At the ML-r2SCAN+rVV10 level, Fe2CdSnTe4 (I-4) (temperature: 300) shows a mean lattice thermal conductivity with one isotope of each element at 300 K by the Boltzmann equation in r2SCAN of 2.41 W/(m K).

At the ML-r2SCAN+rVV10 level, Ca4PNTe (Cmcm) (remark: without LO-TO splitting) shows a highest zone-center phonon frequency of 501 cm⁻¹.

According to an ML model of a learned potential, a-Si0.8Ta0.2O2.1 has a density of 3.17 g/cm³.

According to ML-r2SCAN meta-GGA, tetragonal Ti7V29Cd14B3Pt8 (P4/nmm) has a formation energy of -0.33 eV per atom.